| formula | symmetry | case | theory | remark | result |
|---|---|---|---|---|---|
| Mg₂AlO₂N | R3̄m | - | ML-r²SCAN | without LO-TO splitting | highest optical phonon frequency at Γ 723 cm-1 |
| AgAsO₂ | P2₁ | at 300 K | ML-r²SCAN | - | κL (isotopically pure) 1.05 W/m·K |
| chalcopyrite magnesium germanium diphosphide | - | Ni interstitial defect (Niᵢ), in the growth that favours it most | ML-r2SCAN with HSE06 band edges | further charges may be stable | midgap formation energy 1.76 eV |
| Ga₂SiSe | I4̄2d | Si-site Zn (Zn_{Si}) | ML-r2SCAN with HSE06 band edges | further charges may be stable | acceptor ionization energy (0/-) 0.22 eV |
| MoNiP | Pnma | (010) surface plane | ML-r²SCAN | - | work function Φ 4.55 eV |
| FeCo₂Al₉ | I4/mmm | (1112) surface plane | ML-RPBE | - | ΔE_N (RPBE) -0.88 eV |
| Re(0001)/TiSi-ended Ti₅Si₃(101̄1) (Mn5Si3 type) interface | - | - | ML-r2SCAN+rVV10 | this method failed a lab check | interface separation energy 4.29 J/m2 |
| MnRh₂O₄ | Fd3̄m | at 300 K | ML-r2SCAN+U | - | κL (isotopically pure) 48 W/m·K |
| In₄Se₃S | P6₃mc | In antisite on the Se site (In_{Se}) | ML-r2SCAN with HSE06 band edges | further charges may be stable | transition level ε(+/0) measured from the VBM 0.71 eV |
| AcLaW₂N₆ | Aea2 | - | ML-r²SCAN | - | shear modulus G 82 GPa |
| Na2CeGeIrSN | R3m | - | ML-r²SCAN | - | bulk modulus B0 62 GPa |
| Gd₂TiEu | R3̄m | (101̄1) surface plane | ML-r²SCAN | - | surface energy 0.85 J/m2 |
| Rb₃La₂AuS₄ | P2₁/m | S-site N (N_{S}) | ML-r2SCAN with HSE06 band edges | further charges may be stable | acceptor ionization energy (0/-) 0.58 eV |
| Co(0001) on Li2SiO3(100) (lithium metasilicate structure) | - | - | ML-r2SCAN+rVV10 with HSE06 band edges | - | electron barrier height 3.41 eV |
| PbS2 | Fd-3m | - | ML-r²SCAN | - | isotopically pure average lattice thermal conductivity at 300 K (r2SCAN, BTE) 2.69 W/m·K |
| MgZr₄Zn₅ | P4/mmm | - | ML-r2SCAN, quasi-harmonic to first order | - | average linear CTE at 300 K (r2SCAN) 12.0 10⁻⁶/K |
| GaW deposited on a-HfO₂, with 4.5 interfacial O atoms per nm² | - | - | ML-r²SCAN | a learned potential made the glass; this method failed a lab check | effective work function of the metal on the dielectric 4.41 eV |
| La3SnO6 | R-3 | (02-21) surface | ML-r2SCAN+rVV10 | - | surface energy 0.84 J/m2 |
| Hf₂₄B₁₄.₇O₄₄.₂N₁₇.₂ glass | - | - | ML-r2SCAN+rVV10 | a learned potential made the glass | modulus of elasticity 131 GPa |
| Cu₄Se₅S | Pmmn | (201) surface plane | an ML model of the study of adsorption in HSE06 (starting from r2SCAN's structures) | - | HSE06 ΔE_ads(Cl) 0.17 eV |
| GaAs0.5Sb0.5/AlAs0.6875Sb0.3125 on In0.375Al0.625As(110) | - | - | ML-HSE06 + spin-orbit coupling | this method failed a lab check | CBO (second layer relative to the first layer) 0.17 eV |
| fcc gold | - | La as a dilute alloying solute | ML-r²SCAN | - | heat of solution with respect to the pure elemental solute -2.16 eV |
| HfIn | Cmcm | - | ML-r²SCAN | - | ρ(300 K) 33.0 μΩ cm |
| Y₂TaGa₃NiAu₇ | P3m1 | (0001) surface plane | ML-RPBE | - | ΔE_H (RPBE) -0.01 eV |